Ca$_2$Ge$_5$Pd$_{10}$Au$_3$ [C2/m, No. 12]
functional: ML-r²SCAN
intraband plasma frequency: 3.49 eV

HfNiZn$_5$ [P4/mmm, No. 123], Zn–Hf antisite pair, charge: 0
functional: ML-r²SCAN
antisite pair formation energy (nearby sites): 1.75 eV

LiNdS$_2$ [R$\bar{3}$m, No. 166]
functional: ML-r²SCAN
remark: without LO-TO splitting
maximum zone-center phonon frequency (no LO-TO splitting): 303 cm⁻¹

Cd$_2$SnYS$_4$ [P2/m, No. 10]
functional: ML-r²SCAN+rVV10
estimated band gap: 0.00 eV

NaSbO$_3$/CaTiO$_3$ heterojunction, (001) orientation, at the in-plane lattice constant of La$_{0.5}$Bi$_{0.5}$Al$_{0.5}$Sc$_{0.5}$O$_3$
functional: an ML model of a dielectric-dependent hybrid with spin–orbit coupling
remark: this method failed a lab check
hole barrier from the first layer into the second layer: -0.91 eV

OsB$_2$/AlSb(110) contact
functional: ML-r²SCAN
interfacial energy per unit area (γ$_{int}$): 1.23 J/m2

amorphous Al52Si48 oxynitride with 22% N
functional: ML-r²SCAN+rVV10
remark: a learned potential made the glass
volumetric mass density: 2.86 g/cm3

film of pyrite-type PtAs$_2$(100) on orthorhombic inverse perovskite Sr$_3$SiO(010)
functional: ML-r²SCAN+rVV10 with HSE06 band edges
hole barrier from the film into the substrate: -0.46 eV

ZnCo$_3$(11$\bar{2}$3) [R$\bar{3}$m, No. 166]
functional: ML-r²SCAN
surface energy γ: 2.02 J/m2

Si3Rh on amorphous HfO2 with 4.5 O/nm² between them
functional: ML-r²SCAN
remark: a learned potential made the glass
rigid work of separation: 3.11 J/m2

Mg$_3$CrSe$_4$ [P$\bar{4}$m2, No. 115], Se-site vacancy, at the chemical potential limit most favorable to the defect
functional: ML-r²SCAN+rVV10 with HSE06 band edges
remark: further charges may be stable
energy of defect formation with the Fermi level at the gap centre: 2.22 eV

Gd9Fe4Pt2 [P21/c]
functional: ML-r²SCAN
ΔE$_f$: -0.28 eV per atom